Machine-learning estimates (not simulated directly):

Calculations on TmNiSb (110) [F-43m] on CdAs₂ (100) [I4₁22] with ML-r2SCAN+rVV10 with HSE06 band edges (remark: 4f levels left out) yield a valence offset (film less substrate) of 0.7 eV.
Calculations on TiO₂ (100) [P4₂/mnm] on SiS₂ (010) [Ibam], coincidence cell 2 with ML-r2SCAN+rVV10 with HSE06 band edges yield a valence offset (film less substrate) of -1.4 eV.
Calculations on Pnma CaTiO3(010) on F-43m ScPdSb(100) with ML-r2SCAN+rVV10 with HSE06 band edges yield a valence offset (film less substrate) of -3.8 eV.
Calculations on YScO₃ (100) [Pnma] on BiVO₄ (010) [Pbcn] with ML-r2SCAN+rVV10 with HSE06 band edges yield a valence offset (film less substrate) of 0.1 eV.
With ML-r2SCAN+rVV10 with HSE06 band edges, we obtain for Fd-3m MgRh2O4(111) on P2/c InNbO4(010) a valence offset (film less substrate) of 1.8 eV.
Calculations on CdS (100) [F-43m] on La₂Sn₂O₇ (100) [Fd-3m] with ML-r2SCAN+rVV10 with HSE06 band edges yield a valence offset (film less substrate) of 1.1 eV.
Calculations on I-43m Li3NbO4(110) on I-42d SiO2(001) with ML-r2SCAN+rVV10 with HSE06 band edges yield a valence offset (film less substrate) of 1.1 eV.
With ML-r2SCAN+rVV10 with HSE06 band edges, we obtain for R-3m NaHoS2(0001) on P-3m1 SrMg2As2(0001) (remark: 4f levels left out) a valence offset (film less substrate) of -1.7 eV.
With ML-r2SCAN+rVV10 with HSE06 band edges, we obtain for Cmme Pb2OClF(001) on R-3m RbErO2(10-14), fit 2 (remark: 4f levels left out) a valence offset (film less substrate) of -0.9 eV.
With ML-r2SCAN+rVV10 with HSE06 band edges, we obtain for I41/a BaMoO4(001) on P-3m1 BaMg2Bi2(0001) a valence offset (film less substrate) of -5.1 eV.
With ML-r2SCAN+rVV10 with HSE06 band edges, we obtain for Dy₂O₃ (110) [Ia-3] on TiNiSn (110) [F-43m] (remark: 4f levels left out) a valence offset (film less substrate) of -3.5 eV.
With ML-r2SCAN+rVV10 with HSE06 band edges, we obtain for Pm-3m Ca3PN(110) on F-43m ScPdSb(100) a valence offset (film less substrate) of -0.4 eV.